Machine-learning estimates, not calculations

1. cubic Rb2Se(110)/tetragonal CuBSe2(101): ML-predicted r²SCAN+rVV10 interface separation energy 0.7 J/m²
2. cubic SrTl(111)/cubic SrPd2(111): ML-predicted r²SCAN+rVV10 interface separation energy 1.9 J/m²
3. cubic MgAu(100)/fcc Ag(111): ML-predicted r²SCAN+rVV10 interface separation energy 2.1 J/m²
4. R-3m PdCoO2(01-12) on P-6m2 LiPd(10-11): ML-predicted r²SCAN+rVV10 interface separation energy 2.4 J/m²
5. Fm-3m Co2FeAl(100) on P4/mmm FePt(100): ML-predicted r²SCAN+rVV10 interface separation energy 4.6 J/m²
6. MAX-phase V2GaC(0001)/cubic YH2(111): ML-predicted r²SCAN+rVV10 interface separation energy 2.6 J/m²
7. tetragonal CrO2(100)/rock-salt InTe(111): ML-predicted r²SCAN+rVV10 interface separation energy 1.1 J/m²
8. hexagonal SrPd5(10-10)/hexagonal ZnS(10-10) [4H polytype]: ML-predicted r²SCAN+rVV10 (remark: this method failed a lab check: work of separation) interface separation energy 1.5 J/m²
9. P42/mnm TaO2(101) on Pnna BiNbO4(100): ML-predicted r²SCAN+rVV10 (remark: this method failed a lab check: work of separation) interface separation energy 2.1 J/m²
10. Ce(001) in contact with TaN-terminated tungsten carbide-structured TaN(10−11): ML-predicted r²SCAN+rVV10 (remark: this method has passed no lab check, and failed one on pairs that react) work of interfacial separation per unit area 3.4 J/m²
11. cubic Ir(111)/hexagonal NiSb(10-11): ML-predicted r²SCAN+rVV10 interface separation energy 3.2 J/m²
12. Cu3Au(111) in contact with Sr2TiO4(001): ML-predicted r²SCAN+rVV10 (remark: this method failed a lab check: a work of adhesion's change between two substrates) work of interfacial separation per unit area 0.9 J/m²
13. B20 PdGa(100)/c-BN(100): ML-predicted r²SCAN+rVV10 (remark: this method failed a lab check: work of separation) interface separation energy 2.4 J/m²
14. cubic SrHg(111)/cubic YPt3(111): ML-predicted r²SCAN+rVV10 interface separation energy 2.5 J/m²
15. tetragonal MnIr(110)/tetragonal LaOBr(001): ML-predicted r²SCAN+rVV10 (remark: this method failed a lab check: work of separation) interface separation energy 0.5 J/m²
16. cubic FeRh(111)/A15 Nb3Te(111): ML-predicted r²SCAN+rVV10 interface separation energy 4.4 J/m²